Estimated by a model fitted to DFT

| crystal | symmetry | case | method | remark | result |
|---|---|---|---|---|---|
| cubic diamond (C) | - | extra, interstitial K atom beside Be substituting for C | estimated HSE06 | shallow levels aren't counted | distance of the +1/0 level below the conduction band 4.43 eV |
| bulk hexagonal BN | - | one Cu atom in an interstitial position adjacent to the O-on-N substitution | ML-estimated HSE06 | - | binding energy (Fermi level at the valence band's top) -2.66 eV |
| MgO | - | Sn_Mg-V_Mg pair in the -2 charge state, rock-salt | estimated r2SCAN | - | long-range migration barrier 2.46 eV |
| monoclinic HfO2 | - | nearest-neighbor pair of P at an O site and La on the Hf site | surrogate HSE06 | - | fixed-charge binding energy (q = -2) -0.11 eV |
| Hf0.5Zr0.5O2 in hafnia's polar orthorhombic form, with Hf and Zr in alternate (001) planes | - | Al(i) in the +1 charge state | ML-estimated r2SCAN | - | kinetic barrier to long-range diffusion 1.99 eV |
| monoclinic Ga2O3 | - | As on O's site next to Be on Ga's site | estimated HSE06 | - | binding energy for As_O(+3) + Be_Ga(-1) → As_O–Be_Ga(+2) 2.36 eV |
| 2H-AlN | - | vacant N site beside Mn substituting for Al | ML-estimated HSE06 | - | binding energy (attraction positive) for Mn_Al(0) + v_N(+1) → Mn_Al–v_N(+1) 0.96 eV |
| 4H-SiC | P63mc | B_Si-Pd_C complex | surrogate HSE06 | - | binding energy (attraction positive) for B_Si(-1) + Pd_C(+2) → B_Si–Pd_C(+1) 2.8 eV |
| Cu | Fm-3m | Zn hopping via vacancies, fcc, on Cu's site, paired with a vacancy of Cu | estimated r2SCAN | - | migration barrier 0.84 eV |
| α-Al2O3 | R-3c | C on Al's site next to Na on Al's site | surrogate HSE06 | - | energy released by the reaction C_Al(+1) + Na_Al(-1) → C_Al–Na_Al(0) 1.76 eV |
| hexagonal La2O3 | - | substitutional Cu on the La site paired with substitutional P on the La site at nearest-neighbour distance | ML-estimated HSE06 | - | binding energy of the neutral pair 5.28 eV |
| hafnon (HfSiO4) | - | tantalum atom occupying a hafnium site paired with a Be_i interstitial | ML-predicted HSE06 | - | binding energy for Ta_Hf(0) + Be_i(0) → Ta_Hf–Be_i(0) 1.1 eV |
| wurtzite ZnO | P63mc | complex of Ca replacing a Zn atom and a Se atom occupying an O site | ML-predicted HSE06 | - | binding energy of the complex formed via Ca_Zn(0) + Se_O(0) → Ca_Zn–Se_O(0) -0.27 eV |
| α-quartz SiO2 | - | nearest-neighbour configuration of Re at a site normally held by Si and P on the O sublattice | surrogate HSE06 | shallow levels aren't counted | transition level above valence band (+2/+1) 2.12 eV |
| wurtzite GaN | P63mc | interstitial F directly beside N at an interstitial site | ML-predicted HSE06 | - | pair binding energy (F_i(-1) + N_i(0) → F_i–N_i(-1)) 0.58 eV |
| ZnSe | - | Pt in interstitial configuration [0], zinc-blende | surrogate HSE06 | - | migration enthalpy 0.7 eV |
| tetragonal rutile SnO2 | - | Nb on Sn's site next to Si on O's site | estimated HSE06 | shallow levels aren't counted | (+5/+3) level measured from the valence band maximum 1.24 eV |
| quartz-type GeO2 | - | single O atom replacing Ge and an extra Co atom between lattice sites side by side | estimated HSE06 | shallow levels aren't counted | position of the +1/0 level above the VBM 3.09 eV |
| c-Si | - | Li_i interstitial beside a Se_Si substitution | estimated HSE06 | - | pair binding energy (Se_Si(0) + Li_i(+1) + e⁻ → Se_Si–Li_i(0)) 0.54 eV |
| anatase TiO2 | - | Hf on Ti's site next to Sr on Ti's site | estimated HSE06 | shallow levels aren't counted | transition level above valence band (+2/+1) 0.75 eV |
| bixbyite Y2O3 | - | diffusing Pd interstitials in the +1 charge state | ML-estimated r2SCAN | - | migration energy 0.91 eV |
| zinc-blende InP | - | complex of La substituting for In and a Cr_i interstitial | ML-HSE06 | shallow levels aren't counted | +1/0 level, VBM-referenced 1.11 eV |
| Cu2O | Pn-3m | migration of interstitial iron, cuprite, charge +1 | estimated r2SCAN | - | long-range migration barrier 0.43 eV |
| WS2 | P63/mmc | interstitial Cr diffusion, bulk 2H, charge +3 | ML-estimated r2SCAN | - | hopping barrier for long-range diffusion 1.28 eV |